Estimates for ideal, clean interfaces

formula	theory	ideal work of separation (W_sep) [J m-2]
Pnma NiGe(001) on Fm-3m Cu(111)	ML-r²SCAN+rVV10	2.69